Approximate values from a learned model for possibly hypothetical materials.

With ML-r2SCAN+rVV10 with HSE06 band edges, we obtain for a Li-for-Cd substitution in CdSnAsP [I212121] (growth conditions giving the lowest defect formation energy) (remark: further charges may be stable) a formation energy with the Fermi level at midgap of 0.66 eV.
With ML-r2SCAN+rVV10 with HSE06 band edges, we obtain for a Pd-for-Mg substitution in Cs4MgBi2 intermetallic [Pbca] (growth conditions giving the lowest defect formation energy) (remark: further charges may be stable) a formation energy with the Fermi level at midgap of 1.14 eV.
Calculations on a Ni-for-O substitution in yttrium indium aluminum oxide (YInAl2O6) [Pmn21] (growth conditions giving the lowest defect formation energy) with ML-r2SCAN with HSE06 band edges (remark: further charges may be stable) yield a formation energy with the Fermi level at midgap of 3.96 eV.
Calculations on interstitial Cl in lanthanum thorium sulfide (La2ThS5) [Pnma] with an ML model of the study of a defect (r2SCAN+rVV10, against HSE06's band edges) (remark: further charges may be stable) yield a mid-gap defect formation energy in the most favourable chemical-potential limit of 2.13 eV.
With an ML model of the study of a defect (r2SCAN+rVV10, against HSE06's band edges), we obtain for interstitial Pd in InSiAs [Imm2] (remark: further charges may be stable) a mid-gap defect formation energy in the most favourable chemical-potential limit of 1.56 eV.
With an ML model of the study of a defect (r2SCAN+rVV10, against HSE06's band edges, with one trapped carrier's self-interaction removed), we obtain for a Mn-for-Al substitution in Sr3AlSb2P [Cmce] (remark: further charges may be stable) a mid-gap defect formation energy in the most favourable chemical-potential limit of 0.49 eV.
Calculations on interstitial Ne in AgBi2InS5 [Cmc21] (in the growth that favours it most) with ML-r2SCAN with HSE06 band edges (remark: further charges may be stable) yield a formation energy with the Fermi level at midgap of 0.96 eV.
Calculations on an As vacancy defect in CaRe3As4F2 [P-1] (growth conditions giving the lowest defect formation energy) with ML-r2SCAN+rVV10 with HSE06 band edges (remark: further charges may be stable) yield a formation energy with the Fermi level at midgap of 2.39 eV.
Calculations on a La-for-Sb substitution in ZnSb2O6 [P42/mnm] (growth conditions giving the lowest defect formation energy) with ML-r2SCAN with HSE06 band edges (remark: further charges may be stable) yield a formation energy with the Fermi level at midgap of 5.44 eV.
With ML-r2SCAN with HSE06 band edges, we obtain for an As-for-Se substitution in Ca3SeS2 [P-3m1] (growth conditions giving the lowest defect formation energy) (remark: further charges may be stable) a formation energy with the Fermi level at midgap of 0.56 eV.
Calculations on interstitial H in PdSeS [P21/c] with an ML model of the study of a defect (r2SCAN+rVV10, against HSE06's band edges) (remark: further charges may be stable) yield a mid-gap defect formation energy in the most favourable chemical-potential limit of 1.42 eV.
Calculations on a Co-for-Ti substitution in barium titanium cadmium oxide (Ba2Ti2CdO7) [P-4] with an ML model of the study of a defect (r2SCAN, against HSE06's band edges) (remark: further charges may be stable) yield a mid-gap defect formation energy in the most favourable chemical-potential limit of 0.61 eV.
With ML-r2SCAN+rVV10 with HSE06 band edges, we obtain for Br on Se's site in As2Se3 [C2/m] (in the growth that favours it most) (remark: further charges may be stable) a formation energy with the Fermi level at midgap of 0.84 eV.
Calculations on V on Sn's site in TiSn7O16 [Immm] with an ML model of the study of a defect (r2SCAN, against HSE06's band edges) (remark: further charges may be stable) yield a mid-gap defect formation energy in the most favourable chemical-potential limit of 0.14 eV.
With an ML model of the study of a defect (r2SCAN+rVV10, against HSE06's band edges), we obtain for a N-for-S substitution in zirconium sulfide (ZrS2) [P-3m1] (remark: further charges may be stable) a mid-gap defect formation energy in the most favourable chemical-potential limit of 1.20 eV.
With ML-r2SCAN+rVV10 with HSE06 band edges, we obtain for a Mg-for-As substitution in Zn2AlAsSe2 [C222] (growth conditions giving the lowest defect formation energy) (remark: further charges may be stable) a formation energy with the Fermi level at midgap of 2.85 eV.